| crystal | space group | case | functional | remark | result |
|---|---|---|---|---|---|
| ZnTa2P6O21 | P21/c | T = 300 K | ML-r²SCAN | - | 100 × τ_4ph⁻¹/τ_total⁻¹ for heat-carrying modes 30.4 |
| Mg2GeSiN4 | I-42m | - | ML-r²SCAN | - | maximum e33 over all directions 0.78 C/m2 |
| FeAg4O3 | P-1 | - | ML-r²SCAN+U | - | crystal density 7.62 g/cm^3 |
| Ta2HfO7 | C2/c | - | ML-r²SCAN | - | estimated ∂Eg/∂(ln V) -2.54 eV |
| Cu5ZrY4 | P4/mmm | - | ML-r²SCAN | - | volume 20.1 Å^3/atom |
| ScLu3Te6 | R-3 | Te vacancy | ML-r²SCAN with HSE06 band edges | further charges may be stable | transition level ε(+/0) measured down from the CBM 0.33 eV |
| SnZrSrO5 | P-1 | O-site N, in the growth limit that most favours this defect | ML-r²SCAN with HSE06 band edges | further charges may be stable | formation energy (charge +2, Fermi level at VBM) -0.12 eV |
| Pd8OS4 | P-4m2 | - | ML-r²SCAN | - | ε′(633 nm) 0.3 |